Estimated by a model fitted to DFT

Task: estimate the ML-HSE06 result for the Li_Hf-S_O pair in monoclinic HfO2.
Answer: binding energy (positive if they attract) (between neutral defects) 4.7 eV

Task: estimate the ML-estimated HSE06 result for a nearest-neighbor pair of an extra, interstitial O atom and Na replacing a Zr atom in monoclinic ZrO2 (space group P21/c).
Answer: binding energy associated with Na_Zr(-1) + O_i(+2) → Na_Zr–O_i(+1) 1.73 eV

Q: What does surrogate HSE06 give for a single Li interstitial as a nearest neighbour of substitutional Se on the O site in β-Ga2O3 (space group C2/m)?
A: The association energy for Se_O(+4) + Li_i(+1) → Se_O–Li_i(+5) is -0.93 eV.

Q: What does ML-estimated HSE06 give for Al on C's site next to Sb on C's site in 4H-SiC (space group P63mc)?
A: The fixed-charge binding energy for Al_C(0) + Sb_C(+1) → Al_C–Sb_C(+1) is 0.43 eV.

Task: estimate the ML-estimated HSE06 result for a complex of a single Li atom replacing Zr and Ti substituting for Zr at nearest-neighbour separation in HfZrO4 (space group Pc) (an ordered alloy).
Answer: energy gain upon Li_Zr(-1) + Ti_Zr(0) → Li_Zr–Ti_Zr(-1) 0.39 eV

Task: estimate the ML-predicted HSE06 result for a nearest-neighbor pair of a lithium interstitial and palladium substituting for silicon in diamond cubic Si.
Answer: pair binding energy (Pd_Si(0) + Li_i(+1) → Pd_Si–Li_i(+1)) 0.32 eV

Task: estimate the surrogate HSE06 result for B on the Ga sublattice and substitutional B on the Ga site side by side in wurtzite GaN (space group P63mc).
Answer: equilibrium binding energy at the conduction band's bottom -0.05 eV